Neural-network predictions for real and hypothetical materials

B<sub>4</sub>AsF<sub>9</sub>(100) slab (Pnma, orthorhombic)
functional: ML-r²SCAN
ionisation energy: 8.1 eV

amorphous Y41As32Ta27 oxynitride with 23% N
functional: ML-r²SCAN
remark: a learned potential made the glass
energy of formation (E<sub>form</sub>): -2.6 eV atom⁻¹